Rough figures, taken from calculations and perturbed at random.

The association energy for (Ge_Si-N_Si)^{-} from Ge_Si^{0} + N_Si^{-} (isolated defects minus complex) obtained with approximate DFT-HSE06 for Ge on Si's site next to N on Si's site in diamond cubic Si (Fd-3m) is about 0.3 eV.
The approximate r2SCAN with HSE06 band edges value of the p-type barrier height for the V/GaN (0001) contact (remark: this method failed its lab check) is about 2.5 eV.
As for orthorhombic TlAgTe (100) grown on orthorhombic PdF4 (010), the separation work with approximate r2SCAN+rVV10 comes out at 2.13 J/m^2.
The segregation energy at the most favorable site obtained with approximate DFT-r2SCAN for Sc in Au at 750 K is -0.2 eV.
If approximate DFT-r2SCAN is used for tantalum diffusing interstitially in bixbyite Sc2O3 (charge state +2, unpaired electrons: 3) (remark: If the spin changes on the way, to 1 unpaired electrons, the barrier in r2SCAN could be as low as 2.02 eV; If the spin changes on the way, to 1 unpaired electrons, the barrier in HSE06 could be as low as 2.12 eV), the resulting ΔEm for 3D migration is about 1.47 eV.
